Machine-learning estimates for materials that may not exist (not simulated directly).

We ran ML-r2SCAN+rVV10 on Imm2 Cu2GeTe3(010) on F-43m BN(110) (remark: this method failed a lab check) and found that its work of separation (WoS) is 0.24 J/m². When amorphous Al54Hf36Si10 oxide is calculated with ML-r2SCAN with HSE06's shift (remark: a learned potential made the glass; this method failed a lab check), the estimated optical band gap (Tauc) is 5.89 eV. When a neutral vacant Te site (VTe) in Cs6 Te1 [Fd-3m, cubic] (Te-rich limit) is calculated with ML-r2SCAN, the ΔEf is 3.47 eV. When the (11-20) Al1 C1 N1 Zr1 surface [P3m1, trigonal] is calculated with ML-r2SCAN, the surface energy σ is 2.23 J/m². When Co1 Ge9 Ni6 Zr3 [R32, rhombohedral] is calculated with ML-r2SCAN+rVV10, the modulus of rigidity (G) is 76 GPa. When interstitial O (O_i) in C2 Cl2 O2 [Pbca, orthorhombic] is calculated with ML-HSE06 (remark: further charges may be stable), the E(1+/0) - E_VBM is 0.70 eV. When amorphous indium-arsenic-selenium (18 at.% In, 18 at.% As and 64 at.% Se) is calculated with ML-r2SCAN (remark: a learned potential made the glass), the ε(0) is 15.8. When As2 Mg1 Sr2 [Ibam, orthorhombic] is calculated with ML-r2SCAN+rVV10 (remark: without LO-TO splitting), the ω_max(Γ) is 307 cm-1. We ran ML-HSE06 on the (001) ordered Mg0.25Hg0.25Zn0.5S surface [I-42m, tetragonal] (from the bulk band edges) and found that its VBM depth below vacuum is 6.48 eV. When the (101) surface of Ca3W2N6 [I4/mmm] is calculated with ML-r2SCAN, the surface energy σ is 1.01 J/m². We ran ML-r2SCAN on Al2 B2 Ca1 Mg1 O8 [P-1, triclinic] and found that its enthalpy of formation is -3.06 eV atom⁻¹. We ran ML-r2SCAN with HSE06's shift on a-Al23.3Ti6.6Mg5.1Hf3.9O61.1 (remark: a learned potential made the glass; this method failed a lab check) and found that its estimated optical band gap (Tauc) is 4.47 eV. We ran ML-r2SCAN on YZr24Cr3Br36Cl12 [Cm] (temperature: 300) and found that its average LTC at 300 K excluding isotope scattering, from r2SCAN Boltzmann transport calculations is 1.44 W/mK. When amorphous Al83Mo17 oxide is calculated with ML-r2SCAN+rVV10 (remark: a learned potential made the glass), the E-modulus is 137 GPa. When Cu1 Sc1 Sr1 Te3 [Pnma, orthorhombic] is calculated with ML-r2SCAN+rVV10 (remark: without LO-TO splitting), the ω_max(Γ) is 227 cm-1. We ran ML-r2SCAN+rVV10 on the (11-1) Ba4 O10 Ti3 surface [C2/c, monoclinic] and found that its VBM depth below vacuum is 4.47 eV.